Machine-learning estimates, not calculations

Task: estimate the surrogate HSE06 result for the Na-on-In substitution as a nearest neighbour of one H atom in an interstitial position in crystalline InGaZnO4, with Ga and Zn ordered in rows (remark: shallow levels aren't counted).
Answer: +1/0 level relative to the VBM 0.27 eV

Q: What does ML-predicted HSE06 give for Sb occupying one Si site in the first coordination shell of Se occupying one Si site in diamond cubic Si (Fd-3m) (remark: shallow levels aren't counted)?
A: The +1/0 level relative to the VBM is 1.02 eV.

Q: What does estimated HSE06 give for substitutional S on the O sublattice paired with a Sc_Hf substitution in polar orthorhombic HfO2 (remark: shallow levels aren't counted)?
A: The transition level above valence band (+1/-1) is 2.29 eV.

Q: What does ML-predicted HSE06 give for a nearest-neighbor pair of interstitial carbon and yttrium on the silicon site in zircon, ZrSiO4 (remark: shallow levels aren't counted)?
A: The thermodynamic charge transition level (-1/-2) from the valence band is 5.02 eV.

Task: estimate the surrogate HSE06 result for a Be atom occupying a Ga site next to Ta substituting for Ga in wurtzite GaN (P63mc) (remark: shallow levels aren't counted).
Answer: E(+1/0) − E_VBM 2.97 eV

Q: What does ML-predicted HSE06 give for N occupying one O site immediately neighbouring an extra Co atom between lattice sites in rhombohedral LaAlO3 (remark: shallow levels aren't counted)?
A: The ε(0/-1) − E_V is 4.61 eV.

Q: What does ML-predicted HSE06 give for the P vacancy next to interstitial Cu in zinc-blende InP (F-43m) (remark: shallow levels aren't counted)?
A: The (+2/0) level measured from the valence band maximum is 0.8 eV.

Task: estimate the ML-HSE06 result for W replacing an Al atom beside N on the O site in α-Al2O3 (remark: shallow levels aren't counted).
Answer: thermodynamic +1/0 level above the valence band 4.31 eV

Q: What does surrogate HSE06 give for La on Zr's site next to Li on Zr's site in HfZrO4 (Pc) (an ordered alloy) (remark: shallow levels aren't counted)?
A: The 0/-1 ionization level above the VBM is 1.1 eV.

Q: What does estimated HSE06 give for F on C's site next to O on C's site in 4H-SiC (remark: shallow levels aren't counted)?
A: The ε(+1/0) referenced to the valence band edge is 2.64 eV.

Task: estimate the ML-estimated HSE06 result for the V_O-Cr_i pair in alpha-quartz SiO2 (remark: shallow levels aren't counted).
Answer: 0/-1 thermodynamic level (from VBM) 7.1 eV

Q: What does ML-HSE06 give for a complex of the Li interstitial and the B-on-Sn substitution at nearest-neighbour separation in rutile SnO2 (remark: shallow levels aren't counted)?
A: The thermodynamic +2/+1 level above the valence band is 0.13 eV.

Task: estimate the ML-HSE06 result for Ge on the Si site beside Ga replacing a N atom in β-Si3N4 (P63/m) (remark: shallow levels aren't counted).
Answer: +2/+1 charge-state transition energy above the VBM 1.22 eV

Task: estimate the ML-HSE06 result for one In atom in place of a host Be atom paired with the Fe_i defect at nearest-neighbour distance in wurtzite BeO (remark: shallow levels aren't counted).
Answer: -1/-2 charge-state transition energy above the VBM 8.9 eV

Q: What does ML-HSE06 give for a nearest-neighbor pair of interstitial Li and Ti replacing an Al atom in wurtzite AlN (P63mc) (remark: shallow levels aren't counted)?
A: The 0/-1 ionization level above the VBM is 5.52 eV.

Task: estimate the ML-estimated HSE06 result for an empty O lattice site and substitutional Zn on the Ge site on neighbouring sites in rutile GeO2 (remark: shallow levels aren't counted).
Answer: 0/-2 thermodynamic level (from VBM) 3.39 eV

Task: estimate the ML-predicted HSE06 result for the V_B defect as a nearest neighbour of one Hf atom in place of a host B atom in bulk hexagonal BN (remark: shallow levels aren't counted).
Answer: 0/-1 charge-state transition energy above the VBM 2.89 eV

Task: estimate the ML-predicted HSE06 result for Ga occupying one Ca site next to the Ag_Ca substitutional defect in fluorite CaF2 (remark: shallow levels aren't counted).
Answer: location of ε(0/-2) above the valence band edge 7.52 eV

Q: What does ML-HSE06 give for one C atom in place of a host Sr atom immediately neighbouring one Ga atom in place of a host Ti atom in tetragonal SrTiO3 (I4/mcm) (remark: shallow levels aren't counted)?
A: The transition level above valence band (+2/+1) is 0.47 eV.

Q: What does ML-HSE06 give for a single Ca atom replacing Mg as a nearest neighbour of one N atom in place of a host O atom in rock-salt MgO (remark: shallow levels aren't counted)?
A: The ε(+3/+1) above the valence band maximum is 0.41 eV.

Q: What does estimated HSE06 give for the Zr-on-W substitution as a nearest neighbour of a single Zr atom replacing W in 2H-WSe2 (P63/mmc) (remark: shallow levels aren't counted)?
A: The transition level for -1/-2 relative to the VBM is 0.45 eV.

Task: estimate the ML-predicted HSE06 result for a complex of Ge on the Zr site and a Mo_Zr substitution in monoclinic ZrO2 (P21/c) (remark: shallow levels aren't counted).
Answer: +3/+2 charge-state transition energy above the VBM 0.15 eV